Crystal; Method; Remark; Hole barrier from the first layer into the second [eV]
β-Al₀.₅In₀.₂₅Ga₁.₂₅O₃/β-AlInₓGa₁₋ₓO₃ (x = 0.5) interface on β-Ga₂O₃(001); an ML model of a dielectric-dependent hybrid + spin-orbit coupling; this method failed a lab check; 0.03